Properties predicted by machine learning (not simulated directly).

ML-r2SCAN run on NbVMo8Au (P1, no. 1) finished: L* (CIELAB colour) = 82.8